Note: every value here is a machine-learned estimate of the named method's result; none was calculated or measured. Some random noise has been added.

At the ML-HSE06 level, the binding energy (positive if they attract) (between neutral defects) for Ru on Si's site next to interstitial Al in diamond cubic Si (Fd-3m) is 2.5 eV.
For the N_Si–Te_Si pair in silicon, the ML-HSE06 E_bind (> 0 is attractive) for neutral pair from neutral constituents is 2.8 eV.
Based on ML-r2SCAN+rVV10, the relaxed work of separation (cost per unit area of detaching the film, with the impurity on the more favourable face) for the Rh(111)-on-monoclinic tungsten trioxide-type WO3(010) interface carrying 8.1 atoms of O per square nanometre (remark: this method failed a lab check: a work of adhesion's change between two substrates) is estimated at 0.5 J/m².
The complex binding energy (neutral defects, positive means attraction) for Li on Si's site next to interstitial Ni in diamond cubic Si (Fd-3m), according to ML-HSE06, is 2.49 eV.
This section concerns Se occupying one Si site where SnO2 meets Si(100) (remark: an idealized interface; a learned potential made the glass), whose segregation energy (dopant energy at the best interface site minus that inside the semiconductor) in ML-r2SCAN is -1.4 eV.
In ML-HSE06, the pairing energy for neutral pair from neutral constituents (positive = bound) associated with a beryllium–hafnium defect pair (Be_Si–Hf_Si) in silicon (Si) is about 1.38 eV.
For reference, the ML-r2SCAN+rVV10 relaxed separation work (lower of the values for leaving the impurity on the film or on the substrate) for Cu(111) bonded to X1 oxyorthosilicate-type La2SiO5(100) with 0.17 ML of B in between (remark: this method failed a lab check: a work of adhesion's change between two substrates) is 1.39 J/m².
